Na10OSn12 (I-43m) by ML-r2SCAN+rVV10 -> κ_L (avg., isotopically pure, 300 K, r2SCAN-BTE) 0.66 W/mK
RaSrBr4 (R-3m) by ML-r2SCAN+rVV10 -> hole mass 1.70 m_0
MnAu2(CRu)8·8H2O (P-1) by ML-r2SCAN+rVV10 -> conduction-band effective mass 2.9 m_0
KLi2P (Pmmn) by ML-DFT (r2SCAN) (remark: without LO-TO splitting) -> maximum zone-center phonon frequency (no LO-TO splitting) 476 cm⁻¹
In2Ti2O7 (Fd-3m), Ti–In exchange defect, charge: 0 by ML-DFT (r2SCAN) -> ΔE for site exchange of a nearby atom pair 1.17 eV
NaCl(110)/Re(0001) interface by ML-r2SCAN+rVV10 (remark: this method failed a lab check) -> reversible work per unit area to separate the interface into two free surfaces 0.60 J/m2
Ba2ScAlS5 (Cmc2_1) by ML-r2SCAN+rVV10 -> shear modulus of elasticity 26.5 GPa
KTlPuCl6 (Cc) by ML-r2SCAN+U+rVV10 -> hole mass 6.1 m_0
ScPdSb (F-43m), at a temperature of 300 K by ML-DFT (r2SCAN) -> isotopically pure lattice thermal conductivity 12.5 W/mK
ScRhPdSn (F-43m) by ML-DFT (r2SCAN) -> plasma frequency 5.13 eV
amorphous Si0.82Ca0.09Al0.09OxNy (N/(N+O) = 0.18) by ML-r2SCAN+rVV10 (remark: a learned potential made the glass) -> elastic modulus 94 GPa
interface of Ca0.5Pb0.5Sn0.75Ti0.25O3 with PbTiO3, pseudomorphic on Sr0.5Ca0.5SnO3(001) by an ML model of a dielectric-dependent hybrid + spin-orbit coupling (remark: this method failed a lab check) -> valence band offset (Ca0.5Pb0.5Sn0.75Ti0.25O3 relative to PbTiO3) -0.29 eV
jeremejevite Al6(BO3)5F3 by ML-DFT (r2SCAN) -> predicted VBM–CBM gap 7.13 eV
monolayer SnSe2 contacted by CuZn(110) by ML-r2SCAN+rVV10 with HSE06 band edges (remark: this method failed a lab check) -> Schottky barrier to the conduction band 0.28 eV
LiPdSbSe3 (P212121) by ML-r2SCAN+rVV10 -> conduction-band effective mass 0.61 m_0
LiCrP2Se6(100) surface (C2) by ML-r2SCAN+rVV10 -> ionization energy 5.86 eV
RhBi/CdZnTe2(001) Schottky contact by ML-DFT (r2SCAN) -> interfacial energy 0.54 J/m2
interface of Al0.25Ga0.75N with In0.125Al0.8125Ga0.0625N, pseudomorphic on Al0.1875Ga0.8125N(0001) by ML-HSE06 + spin-orbit coupling (remark: this method failed a lab check) -> valence band offset (Al0.25Ga0.75N relative to In0.125Al0.8125Ga0.0625N) 0.24 eV
TiF4 (Fdd2), fluorine interstitial by ML-r2SCAN with HSE06 band edges (remark: further charges may be stable) -> trap level E_t − E_v (+1/0) 1.90 eV
K5P3O10 (C2/c) by ML-DFT (r2SCAN) -> ion-clamped dielectric constant 2.28
Na6Po2O (P-3m1) by ML-r2SCAN+rVV10 -> hole mass 1.12 m_0
LiMgNiMoO4 (P63/mmc) by ML-hybrid DFT (HSE06) -> ion-clamped dielectric constant 4.73
Na2O2 (P6_3/mmc) by ML-DFT (r2SCAN) -> hole mass 4.6 m_0
Bi4Si3O12(110) (I-43d)/BaMoO4(001) (I4_1/a) heterojunction by ML-r2SCAN+rVV10 with HSE06 band edges -> valence band offset (Bi4Si3O12 relative to BaMoO4) 0.98 eV